Estimated by a model fitted to DFT

MAX-phase Zr2InN (10-10)/hexagonal ZnO (10-10) interface
functional: ML-estimated r²SCAN+rVV10
remark: this method failed a lab check: work of separation
work of separation: 1.78 J/m²

Pm-3m PrMg(110) on P213 RhSi(110)
functional: ML-estimated r²SCAN+rVV10
work of separation: 2.93 J/m²